crystal	symmetry	case	functional	remark	result
Cr4InNiGe4Se14	P1	-	ML-r²SCANh	-	static dielectric constant 12.7
amorphous Si72Mg28 oxynitride with 16% N	-	-	ML-r²SCAN with HSE06's shift	a learned potential made the glass; this method failed a lab check	estimated optical gap E$_{opt}$ from Tauc extrapolation 5.77 eV
film of Cr(110) on HfGeO$_4$(112) (scheelite structure)	-	-	ML-r²SCAN+rVV10 with HSE06 band edges	-	Schottky barrier height for electrons 2.24 eV
ZrCuMo	Imma	(211) surface	ML-r²SCAN	-	WF 3.97 eV
perovskite YScO$_3$(100)/orthorhombic Sb$_2$Se$_3$(101)	-	-	ML-r²SCAN+rVV10 with HSE06 band edges	-	valence-band edge of YScO$_3$ above that of Sb$_2$Se$_3$ -2.00 eV
C15 MgCu$_2$(111) contact to monoclinic Cu$_2$SnS$_3$(010)	-	-	ML-r²SCAN+rVV10 with HSE06 band edges	this method failed a lab check	Schottky barrier height for electrons -0.09 eV
Au$_2$Sn$_3$AgLa$_3$S$_3$	No. 166	-	ML-r²SCAN+rVV10	-	bulk elastic modulus 73 GPa
SnAuTe$_4$	No. 10	-	ML-r²SCAN+rVV10	-	bulk elastic modulus 36.7 GPa
In0.375Ga0.625As0.4375Sb0.5625/In0.3125Al0.25Ga0.4375As0.75Sb0.25 on InP(001)	-	-	ML-HSE06 with spin–orbit coupling	this method failed a lab check	conduction-band edge of In$_{0.3125}$Al$_{0.25}$Ga$_{0.4375}$As$_{0.75}$Sb$_{0.25}$ above that of In$_{0.375}$Ga$_{0.625}$As$_{0.4375}$Sb$_{0.5625}$ 0.05 eV
non-crystalline silicon zirconium aluminum oxynitride (Si$_{0.54}$Zr$_{0.25}$Al$_{0.21}$O$_{1.402}$N$_{0.329}$)	-	-	ML-r²SCAN	a learned potential made the glass	dielectric constant κ (static) 9.2
GaAsSb (Sb fraction 0.9375)/In$_{0.0625}$Al$_{0.9375}$As$_{0.25}$Sb$_{0.75}$ heterostructure, pseudomorphic on GaSb(001)	-	-	ML-HSE06 with spin–orbit coupling	this method failed a lab check	valence-band edge of GaAs$_{0.0625}$Sb$_{0.9375}$ above that of In$_{0.0625}$Al$_{0.9375}$As$_{0.25}$Sb$_{0.75}$ 0.50 eV
Sn$_2$La	No. 63	(010) surface	ML-r²SCAN+rVV10	-	WF 4.04 eV